# Approximate values from a learned model

formula & functional & n-type Schottky barrier [eV] \\
\hline
YTaO4(010) (M′-fergusonite structure) with an Ir(111) overlayer & ML-r²SCAN+rVV10 with HSE06 band edges & 1.60 \\
Li2O(111) (antifluorite structure) with a Re(0001) overlayer & ML-r²SCAN+rVV10 with HSE06 band edges & 5.10 \\
In2O3(11−20) (corundum structure) with a Rh(111) overlayer & ML-r²SCAN+rVV10 with HSE06 band edges & -0.15 \\
Ta2O5(100) (B-type pentoxide structure) with a Sb(0001) overlayer & ML-r²SCAN+rVV10 with HSE06 band edges & 0.59 \\
Os(0001) on LiYF4(101) (scheelite structure) & ML-r²SCAN+rVV10 with HSE06 band edges & 4.54 \\
Si2N2O(010) (sinoite structure) with a Ru(0001) overlayer & ML-r²SCAN+rVV10 with HSE06 band edges & 4.25 \\
LiTaO3(11−20) (lithium niobate structure) with an Al(111) overlayer & ML-r²SCAN+rVV10 with HSE06 band edges & 0.81 \\
Li2CO3(001) (zabuyelite structure) with a K(110) overlayer & ML-r²SCAN+rVV10 with HSE06 band edges & 1.43 \\
ZnO(10−10) (wurtzite structure) with a Sn(100) overlayer & ML-r²SCAN+rVV10 with HSE06 band edges & -0.17 \\
NaCl(001) (rock salt structure) with an In(101) overlayer & ML-r²SCAN+rVV10 with HSE06 band edges & 2.71 \\
CeO2(111) (fluorite structure) with a CuPd(110) overlayer & ML-r²SCAN+rVV10 with HSE06 band edges & 0.86 \\
CuAu(101) on MgCO3(10−14) (calcite structure) & ML-r²SCAN+rVV10 with HSE06 band edges & 3.09 \\